- ScVIn (space group P-62m): ML-r²SCAN bulk modulus 82 GPa
- AgMgBeAlSe<sub>4</sub> (space group Pc): ML-r²SCAN+rVV10 bulk modulus 63 GPa
- Ag3Zn4 (space group Immm): ML-r²SCAN bulk modulus 104 GPa
- Co<sub>15</sub>NiPt<sub>56</sub> (space group Cm): ML-r²SCAN bulk modulus 248 GPa
- CsInAs2S5 (space group P-1): ML-r²SCAN bulk modulus 18 GPa
- CeYH<sub>4</sub> (space group P4/mmm): ML-r²SCAN bulk modulus 75 GPa
- CuRuRhZn (space group Pmmm): ML-r²SCAN bulk modulus 207 GPa
- CaMg<sub>2</sub>Zn<sub>4</sub>As<sub>4</sub>O<sub>17</sub> (space group R-3m): ML-r²SCAN bulk modulus 134 GPa